These calculated values have been blurred a little, so none is exact

baddeleyite-type hafnia, Lu incorporated on the Hf sublattice complexed with Si incorporated on the Hf sublattice; approximate DFT-HSE06; pairing energy (energy released on pairing) for Lu_Hf^-1 + Si_Hf^+1 ⇌ (Lu_Hf–Si_Hf)^0 0.56 eV
monoclinic IGZO (InGaZnO4) [#10], Hf incorporated on the In sublattice complexed with Si incorporated on the Ga sublattice, modeled as an ordered alloy; approximate DFT-HSE06; pairing energy (energy released on pairing) for neutral pair from neutral constituents -0.07 eV
diamond cubic Si [Fd-3m], Au on Si's site next to Te on Si's site; approximate DFT-HSE06; pairing energy (energy released on pairing) for Au_Si^-1 + Te_Si^+1 ⇌ (Au_Si–Te_Si)^0 1.69 eV
ZB gallium arsenide, S incorporated on the As sublattice complexed with a vacant As site; approximate DFT-HSE06 (remark: S_As–v_As(-1) can rearrange into a lower defect; the host may rearrange around S_As–v_As(-1); S_As–v_As can rearrange into a lower defect; v_As can rearrange into a lower defect); pairing energy (energy released on pairing) for S_As^+1 + Vac_As^-1 + e⁻ ⇌ (S_As–Vac_As)^-1 0.64 eV
monoclinic zirconium dioxide [#14], Al incorporated on the Zr sublattice complexed with Mg incorporated on the Zr sublattice; approximate DFT-HSE06 (remark: the host may rearrange around Al_Zr–Mg_Zr(+2); the host may rearrange around Al_Zr(+1); the host may rearrange around Mg_Zr(+1)); pairing energy (energy released on pairing) for Al_Zr^+1 + Mg_Zr^+1 ⇌ (Al_Zr–Mg_Zr)^+2 0.79 eV
B4 zinc oxide, Al incorporated on the Zn sublattice complexed with Li incorporated on the Zn sublattice; approximate DFT-HSE06 (remark: Li_Zn probably holds its hole too weakly here); pairing energy (energy released on pairing) for Al_Zn^+1 + Li_Zn^-1 ⇌ (Al_Zn–Li_Zn)^0 0.59 eV
beta-gallium(III) oxide [#12], In incorporated on the Ga sublattice complexed with N incorporated on the O sublattice; approximate DFT-HSE06; pairing energy (energy released on pairing) for In_Ga^0 + N_O^-1 ⇌ (In_Ga–N_O)^-1 -0.05 eV
zinc-blende indium phosphide, antisite P on the In sublattice complexed with Se incorporated on the P sublattice; approximate DFT-HSE06; pairing energy (energy released on pairing) for Fermi level in the middle of the gap 0.05 eV